# Output of a DFT surrogate for materials that may not exist (not first-principles results)

amorphous Si32Se59S9 | ML-r2SCAN+D3 (remark: a learned potential made the glass) | energy of formation per atom: -0.42 eV atom⁻¹
amorphous Mg-Ga-O (cation ratio Mg:Ga = 51:49) | ML-r²SCAN (remark: a learned potential made the glass) | energy of formation per atom: -2.48 eV atom⁻¹
amorphous gallium-germanium-arsenic-tellurium (9 at.% Ga, 36 at.% Ge, 29 at.% As and 26 at.% Te) | ML-r2SCAN+D3 (remark: a learned potential made the glass) | energy of formation per atom: 0.00 eV atom⁻¹
amorphous Sc31.3Ta7.3O53.4N8 | ML-r²SCAN (remark: a learned potential made the glass) | energy of formation per atom: -3.06 eV atom⁻¹
amorphous Si79La17Ta4 oxynitride with 9% N | ML-r²SCAN (remark: a learned potential made the glass) | energy of formation per atom: -2.85 eV atom⁻¹
amorphous gallium-germanium-arsenic-tellurium (4 at.% Ga, 13 at.% Ge, 75 at.% As and 8 at.% Te) | ML-r2SCAN+D3 (remark: a learned potential made the glass) | energy of formation per atom: 0.00 eV atom⁻¹
amorphous Al46Si38La16 oxynitride with 35% N | ML-r²SCAN (remark: a learned potential made the glass) | energy of formation per atom: -2.45 eV atom⁻¹
amorphous tantalum-germanium-tellurium-selenium (9 at.% Ta, 29 at.% Ge, 25 at.% Te and 37 at.% Se) | ML-r2SCAN+D3 (remark: a learned potential made the glass) | energy of formation per atom: -0.19 eV atom⁻¹
amorphous Sr-La-Ta-O (cation ratio Sr:La:Ta = 46:39:15) | ML-r²SCAN (remark: a learned potential made the glass) | energy of formation per atom: -3.16 eV atom⁻¹
amorphous Ga20Te74S6 | ML-r2SCAN+D3 (remark: a learned potential made the glass) | energy of formation per atom: -0.11 eV atom⁻¹
amorphous Mg-Si-Al-O (cation ratio Mg:Si:Al = 51:29:20) | ML-r²SCAN (remark: a learned potential made the glass) | energy of formation per atom: -2.96 eV atom⁻¹
amorphous Mg-Si-La-O (cation ratio Mg:Si:La = 44:41:15) | ML-r²SCAN (remark: a learned potential made the glass) | energy of formation per atom: -3.09 eV atom⁻¹